# Predictions of a model fitted to DFT

When Te on Zn's site in ZnP2Te6 (C2/c) is calculated with ML-r2SCAN with HSE06 band edges (remark: further charges may be stable), the (+/0) thermodynamic transition level above the valence band edge is 0.31 eV. We ran ML-r2SCAN with HSE06 band edges on interstitial H in Na25Bi3O18 (P-3) (remark: further charges may be stable) and found that its (+/0) thermodynamic transition level above the valence band edge is 1.49 eV. When an In-on-Cd substitution (In_{Cd}) in wurtz-kesterite Ag2CdSnS4 is calculated with ML-HSE06 (remark: further charges may be stable), the (+/0) thermodynamic transition level above the valence band edge is 1.57 eV. We ran ML-HSE06 on a Sn-on-Sb substitution (Sn_{Sb}) in YSbSe3 (P2_1/m) (remark: further charges may be stable) and found that its (+/0) thermodynamic transition level above the valence band edge is 0.22 eV. When a N-on-O substitution (N_{O}) in Rh2O3 (Pbcn) is calculated with ML-DD-RSH-CAM (remark: further charges may be stable), the (+/0) thermodynamic transition level above the valence band edge is 0.32 eV. We ran ML-DD-RSH-CAM on N vacancy in In2AlN3 (Imm2) (remark: further charges may be stable) and found that its (+/0) thermodynamic transition level above the valence band edge is 1.91 eV. We ran ML-r2SCAN with HSE06 band edges on an Al-on-Mg substitution (Al_{Mg}) in MgB4S7 (Pmn2_1) (remark: further charges may be stable) and found that its (+/0) thermodynamic transition level above the valence band edge is 2.78 eV. We ran ML-r2SCAN with HSE06 band edges on Ta on Y's site in YAlSe3 (Pnma) (remark: further charges may be stable) and found that its (+/0) thermodynamic transition level above the valence band edge is 1.01 eV. We ran ML-DD-RSH-CAM on F vacancy in Cs2RbCuF6 (Fm-3m) (remark: further charges may be stable) and found that its (+/0) thermodynamic transition level above the valence band edge is 4.36 eV. We ran ML-r2SCAN+rVV10 with HSE06 band edges on a F-on-Te substitution (F_{Te}) in ErAgTe2 (P-42_1m) (remark: further charges may be stable; 4f levels left out) and found that its (+/0) thermodynamic transition level above the valence band edge is 1.32 eV. When a Nb-on-Zr substitution (Nb_{Zr}) in ZrSiO4 (I4_1/a) is calculated with ML-r2SCAN with HSE06 band edges (remark: further charges may be stable), the (+/0) thermodynamic transition level above the valence band edge is 3.32 eV. We ran ML-HSE06 on a Si-on-N substitution (Si_{N}) in Y2(CN2)3 (R-3c) (remark: further charges may be stable) and found that its (+/0) thermodynamic transition level above the valence band edge is 2.59 eV.